A fitted model's guesses for real and hypothetical materials

When tetragonal CuInS2(110) on top of tetragonal ZrO2(001), coincidence cell 2 is calculated with ML-r²SCAN+rVV10 with HSE06 band edges, the conduction band offset Ec(CuInS2) − Ec(ZrO2) is -1.2 eV.

When cubic IrP3(100) on top of orthorhombic MgSiN2(010) is calculated with ML-r²SCAN+rVV10 with HSE06 band edges, the conduction band offset Ec(IrP3) − Ec(MgSiN2) is -1.7 eV.

We ran ML-r²SCAN+rVV10 with HSE06 band edges on R-3m KErTe2(10-14) on F-43m GaSb(110), fit 2 (remark: 4f levels left out) and found that its conduction band offset Ec(KErTe2) − Ec(GaSb) is 0.4 eV.

When orthorhombic CaZrO3(001) on top of rhombohedral CaPtF6(01-12) is calculated with ML-r²SCAN+rVV10 with HSE06 band edges, the conduction band offset Ec(CaZrO3) − Ec(CaPtF6) is 2.2 eV.

We ran ML-r²SCAN+rVV10 with HSE06 band edges on orthorhombic SiSe2(010) on top of orthorhombic KCuO2(110) and found that its conduction band offset Ec(SiSe2) − Ec(KCuO2) is -0.9 eV.

We ran ML-r²SCAN+rVV10 with HSE06 band edges on hexagonal BN(0001) on top of orthorhombic LaGaO3(100) and found that its conduction band offset Ec(BN) − Ec(LaGaO3) is 1.2 eV.

When tetragonal CaO2(001) on top of monoclinic BiVO4(110), coincidence cell 3 is calculated with ML-r²SCAN+rVV10 with HSE06 band edges, the conduction band offset Ec(CaO2) − Ec(BiVO4) is 2.2 eV.

We ran ML-r²SCAN+rVV10 with HSE06 band edges on β-TeO3(0001) on top of orthorhombic Si2N2O(110), coincidence cell 2 and found that its conduction band offset Ec(TeO3) − Ec(Si2N2O) is -4.6 eV.

When orthorhombic antiperovskite Sr3SiO(100) on top of cubic BaSnO3(100), coincidence cell 2 is calculated with ML-r²SCAN+rVV10 with HSE06 band edges, the conduction band offset Ec(Sr3SiO) − Ec(BaSnO3) is 1.5 eV.

We ran ML-r²SCAN+rVV10 with HSE06 band edges on cubic Li2Se(110) on top of cubic Bi2Sn2O7(110) and found that its conduction band offset Ec(Li2Se) − Ec(Bi2Sn2O7) is 1.7 eV.

We ran ML-r²SCAN+rVV10 with HSE06 band edges on cubic BP(110) on top of cubic LuNiSb(110) and found that its conduction band offset Ec(BP) − Ec(LuNiSb) is 1.0 eV.

When rhombohedral Sb2Te2Se(0001) on top of tetragonal BiOI(001), coincidence cell 2 is calculated with ML-r²SCAN+rVV10 with HSE06 band edges, the conduction band offset Ec(Sb2Te2Se) − Ec(BiOI) is 0.3 eV.

We ran ML-r²SCAN+rVV10 with HSE06 band edges on cubic SrS(100) on top of tetragonal CuGaSe2(101) and found that its conduction band offset Ec(SrS) − Ec(CuGaSe2) is 1.2 eV.

We ran ML-r²SCAN+rVV10 with HSE06 band edges on tetragonal InGaP2(112) [zincblende (110)] on top of ε-GaSe(0001) and found that its conduction band offset Ec(InGaP2) − Ec(GaSe) is 0.0 eV.

When Fd-3m Ge(100) on Pmna PdP2O6(010) is calculated with ML-r²SCAN+rVV10 with HSE06 band edges, the conduction band offset Ec(Ge) − Ec(PdP2O6) is -1.1 eV.

We ran ML-r²SCAN+rVV10 with HSE06 band edges on Cmcm BaPdS2(110) on R-3m MgB9N(10-11) and found that its conduction band offset Ec(BaPdS2) − Ec(MgB9N) is -1.3 eV.

When chalcopyrite AgAlTe2(110) on top of tetragonal CdZnTe2(001) [zincblende (100)] is calculated with ML-r²SCAN+rVV10 with HSE06 band edges, the conduction band offset Ec(AgAlTe2) − Ec(CdZnTe2) is 0.2 eV.

We ran ML-r²SCAN+rVV10 with HSE06 band edges on I4mm BaSrTi2O6(100) [perovskite (110)] on R-3c Al2O3(0001) and found that its conduction band offset Ec(BaSrTi2O6) − Ec(Al2O3) is -4.2 eV.

We ran ML-r²SCAN+rVV10 with HSE06 band edges on P-62m CaAgAs(10-10) on Pnma LaInO3(100) and found that its conduction band offset Ec(CaAgAs) − Ec(LaInO3) is -1.0 eV.

We ran ML-r²SCAN+rVV10 with HSE06 band edges on cubic BeSe(110) on top of MoSi2-type OsAl2(101) and found that its conduction band offset Ec(BeSe) − Ec(OsAl2) is 0.8 eV.

When defect chalcopyrite ZnAl2Te4(100) on top of mullite-type Bi2Al4O9(100), coincidence cell 2 is calculated with ML-r²SCAN+rVV10 with HSE06 band edges, the conduction band offset Ec(ZnAl2Te4) − Ec(Bi2Al4O9) is -2.0 eV.

When rhombohedral RhF3(10-14) on top of monoclinic Zn3Mo2O9(001) is calculated with ML-r²SCAN+rVV10 with HSE06 band edges, the conduction band offset Ec(RhF3) − Ec(Zn3Mo2O9) is -0.9 eV.

We ran ML-r²SCAN+rVV10 with HSE06 band edges on P-4m2 AlInAs2(001) [zincblende (100)] on Fd-3m Si(110), fit 3 and found that its conduction band offset Ec(AlInAs2) − Ec(Si) is 0.1 eV.

When tetragonal Tb2O2Te(101) on top of tetragonal TmOI(001) is calculated with ML-r²SCAN+rVV10 with HSE06 band edges (remark: 4f levels left out), the conduction band offset Ec(Tb2O2Te) − Ec(TmOI) is 1.0 eV.